Estimates only: a machine-learned model predicted what each named method would give, and no value below is a calculation or measurement. Some random noise has been added.

We report the ML-r2SCAN+rVV10 relaxed separation work for an interface holding C at 13.3 atoms per nm² between Pd(111) and Ta2C(01-12) (anti-CdI2 structure) (remark: this method has passed no lab check, and failed one on pairs that react) as 2.8 J/m².
In the case of an extra Pd atom between lattice sites added to a vacant site bordered by one N in substitutional positions in germanium, the sequential binding energy (energy with which the preformed neutral cluster holds one further neutral interstitial) from ML-HSE06 is about 3.1 eV.
For reference, the ML-r2SCAN separation energy per unit area (after relaxation, impurity kept on the side that minimizes the energy) for a film of Re(0001) on Mo2C(111) (ζ-Fe2N structure) with N at a coverage of 0.53 ML at the interface (remark: not checked against measurements) is 2.5 J/m².
The cumulative binding energy obtained with ML-HSE06 for a complex of one vacancy and two Ga on adjoining lattice sites in Ge (Fd-3m) (remark: all defects neutral) is 0.95 eV.
With the ML-r2SCAN+rVV10 functional, the relaxed film-substrate work of separation for the Cu(001)/rutile-type RuO2(100) junction incorporating F at a dose of 8.4e14 cm^-2 (remark: this method has passed no lab check, and failed one on pairs that react) works out to 1.9 J/m2.
The ML-r2SCAN number for the relaxed adhesion energy (work per area to split the interface, minimized over which surface keeps the impurity) of the interface between Ni(111) and Ga2O3(0001) (corundum structure) containing 4.7 atoms/nm² of B (remark: not checked against measurements) is 2.8 J/m2.
We report the ML-r2SCAN segregation energy per atom (most stable interface position minus a position inside the semiconductor) for a single Pd interstitial at the boundary between Ge(111) and a film of PtPb4 (relaxed from COD 1539051) (remark: an idealized interface) as -1.42 eV.
Within ML-r2SCAN, the impurity-modified work of separation for Ir(001) on zabuyelite-type Li2CO3(001) with 12.6 atoms/nm² of Mn where the two meet (remark: not checked against measurements) comes to about 0.8 J/m².
The ML-r2SCAN number for the segregation energy of Cu at an interstitial site located at the Si(110)/Ti3Pt5 boundary (remark: an idealized interface) is about -1.35 eV.
Going by ML-HSE06, the defect-pair binding energy for a single Ti interstitial and Mn on the B sublattice side by side in cubic BN (remark: all defects neutral) should be 1.3 eV.
In this work, the neutral complex binding energy for a defect pair in Hf0.5Zr0.5O2 in hafnia's polar orthorhombic form, with Hf and Zr in alternate (001) planes with Sc occupying one Hf site next to the Sb_O substitutional defect at the ML-HSE06 level is 2.2 eV.
The value we adopt for the ML-r2SCAN+rVV10 work of separation of Bi(0001) in contact with rock salt-type MgO(001) across an interface containing O at an areal density of 2.8 nm^-2 (remark: this method failed a lab check: a work of adhesion's change between two substrates) is 0.5 J/m².
